Machine-learning estimates for materials that may not exist (not simulated directly).

Calculations on the (10-2) surface of Mg7Zn16BeS24 in Pm with ML-r2SCAN yield a surface energy of 0.5 J/m2. Calculations on the (10-1) surface of CuGe5Bi2 in P-1 with ML-r2SCAN+rVV10 yield a surface energy of 0.7 J/m2. Calculations on HfV4B2(132) surface in Cmmm with ML-r2SCAN yield a surface energy of 3.0 J/m2. With ML-r2SCAN, we obtain for Ti2Hf2GaC3(10-12) surface in P63mc a surface energy of 2.4 J/m2. With ML-r2SCAN, we obtain for PuWB4(001) surface in Pbam a surface energy of 2.8 J/m2. With ML-r2SCAN, we obtain for the (001) surface of HfZrMn2 in P4/mmm a surface energy of 1.6 J/m2. With ML-r2SCAN+rVV10, we obtain for Sc2Te3(103) surface in Immm a surface energy of 0.5 J/m2. With ML-r2SCAN, we obtain for Ti2PtBe2(211) surface in P4/mbm a surface energy of 2.5 J/m2. With ML-r2SCAN+rVV10, we obtain for Mo3Ni(321) surface in Pm-3n a surface energy of 3.3 J/m2. Calculations on CrZr2N4(210) surface in Fd-3m with ML-r2SCAN yield a surface energy of 1.5 J/m2. Calculations on HgHfO3(11-26) surface in R3c with ML-r2SCAN yield a surface energy of 1.2 J/m2. With ML-r2SCAN, we obtain for Cu8Al7VTe8S8(100) surface in C2 a surface energy of 0.5 J/m2. Calculations on K3Pb5ThF17(310) surface in P1 with ML-r2SCAN yield a surface energy of 0.3 J/m2. With ML-r2SCAN, we obtain for Sr3LaScN4(001) surface in P-4 a surface energy of 0.8 J/m2. With ML-r2SCAN, we obtain for Na3BS3(10-1) surface in C2/c a surface energy of 0.3 J/m2. With ML-r2SCAN, we obtain for ZrSnSb(113) surface in P4/nmm a surface energy of 1.1 J/m2.